Predictions of a model fitted to DFT for possibly hypothetical materials

Calculations on a-Ge0.43Sr0.32Y0.25O1.555 with an ML model of a learned potential yield a mass density of 4.36 g/cc.
Calculations on a-Al12Ga5Ge22Te61 with an ML model of a learned potential yield a mass density of 5.08 g/cc.
Calculations on a-La0.79Si0.15Ti0.06O1.605 with an ML model of a learned potential yield a mass density of 5.59 g/cc.
Calculations on a-As29Se16Te55 with an ML model of a learned potential yield a mass density of 5.26 g/cc.
With an ML model of a learned potential, we obtain for amorphous As34Sb14Se52 a mass density of 4.57 g/cc.
With an ML model of a learned potential, we obtain for amorphous Sr48Ge45Y7 oxynitride with 20% N a mass density of 4.31 g/cc.
Calculations on a-Si0.77Sc0.12Al0.11OxNy (N/(N+O) = 0.28) with an ML model of a learned potential yield a mass density of 2.68 g/cc.
Calculations on a-Ca0.58Al0.19Sc0.17Si0.06O1.24 with an ML model of a learned potential yield a mass density of 3.36 g/cc.
With an ML model of a learned potential, we obtain for amorphous Al48Si29Sr23 oxide a mass density of 3.08 g/cc.
Calculations on amorphous Ta38Si37Y25 oxynitride with 27% N with an ML model of a learned potential yield a mass density of 5.59 g/cc.
With an ML model of a learned potential, we obtain for a-La0.57Si0.33Ta0.1O1.765 a mass density of 5.41 g/cc.
With an ML model of a learned potential, we obtain for amorphous Sc53Al28Si19 oxide a mass density of 3.30 g/cc.
With an ML model of a learned potential, we obtain for a-As24Ge29Se20Te27 a mass density of 4.84 g/cc.
Calculations on a-La0.69Si0.31O1.655 with an ML model of a learned potential yield a mass density of 5.30 g/cc.
Calculations on a-Se23Si31Te46 with an ML model of a learned potential yield a mass density of 3.89 g/cc.
Calculations on amorphous Al66Mg18Ta10As6 oxide with an ML model of a learned potential yield a mass density of 3.74 g/cc.
With an ML model of a learned potential, we obtain for a-Si0.57Al0.31Y0.12OxNy (N/(N+O) = 0.27) a mass density of 3.04 g/cc.
Calculations on amorphous Sb37Sc35Mg25Ti3 oxynitride with 40% N with an ML model of a learned potential yield a mass density of 4.44 g/cc.
Calculations on a-As41Ga7Ge8S44 with an ML model of a learned potential yield a mass density of 3.51 g/cc.
With an ML model of a learned potential, we obtain for a-As7Si93 a mass density of 3.89 g/cc.
With an ML model of a learned potential, we obtain for a-Ge13S87 a mass density of 2.15 g/cc.
With an ML model of a learned potential, we obtain for a-La0.53Si0.32Mg0.15O1.585 a mass density of 4.91 g/cc.
Calculations on a-Ga17Ge22S37Se24 with an ML model of a learned potential yield a mass density of 3.75 g/cc.
With an ML model of a learned potential, we obtain for a-Si0.52Y0.26Al0.22O1.76 a mass density of 3.15 g/cc.
With an ML model of a learned potential, we obtain for a-As28Sb6Se48Te18 a mass density of 4.71 g/cc.
With an ML model of a learned potential, we obtain for amorphous Sn28Ge6Sb14Te28Se24 a mass density of 5.62 g/cc.
Calculations on a-Al0.48Ga0.37Ta0.15OxNy (N/(N+O) = 0.32) with an ML model of a learned potential yield a mass density of 4.60 g/cc.
Calculations on a-Si0.53Al0.47OxNy (N/(N+O) = 0.32) with an ML model of a learned potential yield a mass density of 2.77 g/cc.
Calculations on a-Sr0.36Ta0.35Si0.29O1.815 with an ML model of a learned potential yield a mass density of 5.18 g/cc.
Calculations on a-Al0.69Si0.27La0.04OxNy (N/(N+O) = 0.15) with an ML model of a learned potential yield a mass density of 3.03 g/cc.
Calculations on a-Mg0.43Al0.31Si0.16Sc0.1O1.365 with an ML model of a learned potential yield a mass density of 2.92 g/cc.
Calculations on a-Sb19Se77Si4 with an ML model of a learned potential yield a mass density of 4.62 g/cc.